{"compound": "BaSi4Zr", "space_group": "No. 119", "method": "ML-r2SCAN", "reflectance (450 nm) [%]": 48.5}
{"compound": "BiMg2Pd", "space_group": "No. 99", "method": "ML-r2SCAN", "reflectance (450 nm) [%]": 59.8}
{"compound": "Y3IrIn3Ge2", "space_group": "P-62m", "method": "ML-r2SCAN", "reflectance (450 nm) [%]": 51.6}
{"compound": "PdMgAl", "space_group": "P-62m", "method": "ML-r2SCAN", "reflectance (450 nm) [%]": 60.2}
{"compound": "Ag5Al3C4", "space_group": "No. 127", "method": "ML-r2SCAN", "reflectance (450 nm) [%]": 40.1}
{"compound": "Au2Ba2Zn", "space_group": "No. 65", "method": "ML-r2SCAN", "reflectance (450 nm) [%]": 40.8}
{"compound": "BaBiLa", "space_group": "No. 139", "method": "ML-r²SCAN+rVV10", "reflectance (450 nm) [%]": 40.6}
{"compound": "AlBP3V7", "space_group": "No. 148", "method": "ML-r2SCAN", "reflectance (450 nm) [%]": 50.7}
{"compound": "ordered Zr2In0.5Al0.5", "space_group": "No. 12", "method": "ML-r2SCAN", "reflectance (450 nm) [%]": 52.6}
{"compound": "Ag3Ca3Nb8", "space_group": "No. 71", "method": "ML-r2SCAN", "reflectance (450 nm) [%]": 55.0}
{"compound": "AlFeGe2", "space_group": "No. 65", "method": "ML-r2SCAN", "reflectance (450 nm) [%]": 51.3}
{"compound": "CoCuNbNi10SSi2", "space_group": "No. 216", "method": "ML-r2SCAN", "reflectance (450 nm) [%]": 54.0}
{"compound": "GaPdSc2", "space_group": "No. 225", "method": "ML-r2SCAN", "reflectance (450 nm) [%]": 37.6}
{"compound": "Sc6Se5Ti", "space_group": "No. 12", "method": "ML-r²SCAN+rVV10", "reflectance (450 nm) [%]": 28.7}
{"compound": "Co5EuP3", "space_group": "No. 63", "method": "ML-r2SCAN", "reflectance (450 nm) [%]": 49.3}
{"compound": "Cu2GaGe", "space_group": "No. 119", "method": "ML-r2SCAN", "reflectance (450 nm) [%]": 71.7}